According to ML-DFT-r2SCAN, NaLi12AgSb2O12 in P-42m has an electron band mass of 0.53 m_0. According to ML-DFT-r2SCAN, IrInOF4 in #57 has an electron band mass of 0.57 m_0. According to ML-r2SCAN+rVV10, KGe2As3O12 in #167 has an electron band mass of 0.37 m_0. At the ML-DFT-r2SCAN level, Zr5Dy4Sm6Te15S10 in #4 shows an electron band mass of 0.91 m_0. According to ML-r2SCAN+rVV10, SnLu16Se7O18 in #35 has an electron band mass of 1.07 m_0. According to ML-DFT-r2SCAN, PZT 75/25 (Pb4Zr3TiO12) in #107 has an electron band mass of 0.44 m_0. At the ML-DFT-r2SCAN level, Sr2GdCo2H13 in P1 shows an electron band mass of 1.79 m_0. At the ML-DFT-r2SCAN level, RhPbLiF6 in #37 shows an electron band mass of 2.39 m_0. At the ML-DFT-r2SCAN level, CaCu3Sn4O12 in Im-3 shows an electron band mass of 6.9 m_0. At the ML-r2SCAN+rVV10 level, Cs3BaSr2Br9 in P-3m1 shows an electron band mass of 0.38 m_0. According to ML-r2SCAN+rVV10, C4H12Cl4O6 in C2/c has an electron band mass of 3.6 m_0. At the ML-r2SCAN+rVV10 level, ZnGaH19C9N in #3 shows an electron band mass of 2.51 m_0. According to ML-r2SCAN+rVV10, ScAgTl2Cl6 in #148 has an electron band mass of 2.32 m_0. According to ML-DFT-r2SCAN, CuSrF4 in #36 has an electron band mass of 8.7 m_0. At the ML-r2SCAN+U level, VCrAg2O4 in #12 shows an electron band mass of 1.89 m_0. According to ML-r2SCAN+U, K2PbNi(ClO2)6 in Fm-3 has an electron band mass of 3.4 m_0. At the ML-DFT-r2SCAN level, Ba16OTe15 in R3m shows an electron band mass of 0.64 m_0. At the ML-r2SCAN+rVV10 level, Cs4AgIBr2 in P2/m shows an electron band mass of 0.68 m_0. At the ML-DFT-r2SCAN level, AuBiS2 in #166 shows an electron band mass of 0.28 m_0. According to ML-DFT-r2SCAN, LiInMgF6 in P-31c has an electron band mass of 0.63 m_0. At the ML-DFT-r2SCAN level, Zn7BeTeSe7 in P1 shows an electron band mass of 0.149 m_0. At the ML-r2SCAN+rVV10 level, CsBa8Bi6SbPt in #63 shows an electron band mass of 0.75 m_0. According to ML-r2SCAN+rVV10, La2Ba3As4 in #12 has an electron band mass of 0.54 m_0. At the ML-DFT-r2SCAN level, K2Au2O7B2 in #14 shows an electron band mass of 3.5 m_0.